Surrogate-model predictions

With surrogate r2SCAN, we obtain for vacancy-mediated Bi_C (V_C partner) in charge state 0 in SiC (3C) a migration barrier of 5.79 eV.

With ML-r2SCAN, we obtain for As migration by the vacancy mechanism in Si2N2O in Cmc21 (orthorhombic, on N's site, paired with a vacancy of N, charge -1) a long-range migration barrier of 4.49 eV.

With estimated r2SCAN, we obtain for Te on the O site paired with a O vacancy carrying total charge +2 in HfO2 (monoclinic) a diffusion barrier of 2.96 eV.

With estimated HSE06, we obtain for Sc_int in the +3 charge state in wurtzite ZnO a hopping barrier for long-range diffusion of 1.19 eV.

Calculations on S migration by the interstitial mechanism in SnO2 in P42/mnm (rutile, charge -2) with ML-estimated r2SCAN yield a migration barrier of 0.53 eV.